# Approximate values from a learned model for possibly hypothetical materials (not calculations)

compound & space group & theory & remark & result \\
\hline
Sc4SbB3 & No. 156 & ML-r²SCAN & - & position of the reflectivity dip 493 nm \\
Sc4RuMg & No. 15 & ML-r²SCAN & - & cohesive energy of the solid 4.3 eV/atom \\
Au(001)/orthorhombic perovskite-type LaScO3(100) interface & - & ML-r²SCAN+rVV10 & this method failed a lab check & W_adh (upper limit 2 × metal surface energy) 1.0 J m⁻² \\
Sr2Ca(BO3)2 & No. 12 & ML-r²SCAN & - & Debye-averaged speed of sound 3.7 km/s \\
Ca4GeIn & No. 12 & ML-r²SCAN & - & stiffness matrix element C12 19 GPa \\
NaGd2Y2InO & P4 & ML-r²SCAN & - & volume per atom 26 A^3/atom \\
Y2Hf3N6 & C2/m & ML-r²SCAN & - & predicted minimum vertical gap between the valence and conduction bands 1.2 eV \\
Rb4ZrSe4 & No. 137 & ML-r²SCAN+rVV10 & - & effective mass of electrons in the (001) plane 0.9 mₑ \\